Estimates for ideal, clean interfaces

Compound  Functional  Remark  Work of interfacial separation [J/m^2]
Ag3Sn (001) on Mo2B (101)  ML-r2SCAN+rVV10  -  2.8
Pm-3m PdCu3(111) on R-3m TlSbTe2(0001)  ML-r2SCAN+rVV10  this method failed a lab check: work of separation  0.9